Ru2P/GaN (0001) by ML-r²SCAN with HSE06 band edges (remark: this method failed a lab check) -> n-type Schottky barrier height 0.92 eV
ZrRu2 on Ge(110) by ML-r²SCAN with HSE06 band edges (remark: this method failed a lab check) -> n-type Schottky barrier height 0.48 eV